Surrogate-model predictions for known or invented materials.

## ScBa₄O₅ (P1̄, No. 2)
ML-r2SCAN results
density ρ: 5.6 g/cm^3